Calculated results with some random noise added

- monoclinic ZrO2 (P21/c), nearest-neighbour configuration of one Ti atom in place of a host Zr atom and substitutional Mg on the Zr site: approximate HSE06 (remark: the host may rearrange around Mg_Zr–Ti_Zr(+2); the host may rearrange around Mg_Zr(+1)) energy lowering upon pairing, Mg_Zr(+1) + Ti_Zr(+1) → Mg_Zr–Ti_Zr(+2) -0.41 eV